To the reader: each result here is what a machine-learned model estimates the named functional would give, not a calculation or measurement. Some random noise has been added.

We report the ML-estimated r2SCAN interfacial segregation energy (energy at the preferred interface site, taking the semiconductor interior as zero) for S at an interstitial site at the buried interface of TaC-covered Si(110) (remark: an idealized interface) as -2.3 eV.
Evaluating the minimum segregation energy (interface minus semiconductor interior, at the most favourable site) for an interface between amorphous Sc0.6La0.4O1.5 and Si(001) containing the Sc interstitial (remark: an idealized interface; a learned potential made the glass) with ML-estimated r2SCAN gives about -5.01 eV.
With ML-estimated r2SCAN+rVV10, the relaxed work of separation for Pd(111) in contact with SrSnO3(001) (orthorhombic perovskite structure) across an interface containing S at a coverage of 1/4 ML (remark: this method failed a lab check: a work of adhesion's change between two substrates) is about 1.1 J/m².
What does ML-estimated HSE06 give for the binding energy of a single H atom replacing O immediately neighbouring a single F atom replacing O in bixbyite Sc2O3 (remark: all defects neutral)? 2.3 eV.
The ML-estimated HSE06 functional places the binding energy (cost of moving the two defects far apart, all species neutral) for a vacancy left by a missing Ti atom directly beside Mn substituting for Ti in rutile TiO2 at 1.74 eV.
System: an interstitial Ru atom at the CuSe2/Si(001) interface (remark: an idealized interface); functional: ML-estimated r2SCAN; energy of segregation (dopant at the optimal interface site minus dopant in the semiconductor): -1.21 eV.
Note on one Ti atom in an interstitial position with the As-on-O substitution as its nearest neighbour in HfO2 (P21/c) (remark: all defects neutral): pairwise binding energy with ML-estimated HSE06 is about 3.9 eV.
In the case of the Cu_Ge substitutional defect and the Cu-on-Si substitution on neighbouring sites in SiGe (F-43m), the binding energy (drop in energy from two distant neutral defects to one neutral pair) from ML-estimated HSE06 is 0.57 eV.
For a defect pair in zinc-blende ZnTe with Cr substituting for Zn next to one Hf atom in an interstitial position, ML-estimated HSE06 gives the binding energy (cost of moving the two defects far apart, all species neutral) as 1.6 eV.
The table lists the ML-estimated HSE06 defect-pair binding energy for HfSiO4 with In at a site normally held by Si sitting right next to substitutional Zn on the Si site (remark: all defects neutral) as 0.0 eV.
According to ML-estimated HSE06, the binding energy (cost of moving the two defects far apart, all species neutral) for interstitial Nb and Zr at an interstitial site side by side in zinc-blende GaP equals 1.7 eV.
Going by ML-estimated HSE06, the pairwise binding energy for an interstitial Al atom paired with an interstitial F atom at nearest-neighbour distance in AlAs (remark: all defects neutral) should be 1.8 eV.
For the interface between Cu(001) and valentinite-type Sb2O3(100) containing 3.8e14 atoms/cm² of Cl (remark: this method failed a lab check: a work of adhesion's change between two substrates), ML-estimated r2SCAN+rVV10 gives the relaxed work of separation (impurity left on the energetically preferred surface) as 0.5 J/m2.
Estimated dopant segregation energy (best interface site relative to the semiconductor interior, negative if the interface is preferred) for a single Na interstitial placed at the amorphous Al2Ti2O7-on-Si(001) interface (remark: an idealized interface; a learned potential made the glass) (ML-estimated r2SCAN): -3.30 eV.
Turning to an interstitial Cl atom adjacent to the Ni interstitial in SnO2 (P42/mnm) (remark: all defects neutral), the ML-estimated HSE06 pairwise binding energy amounts to about 2.0 eV.
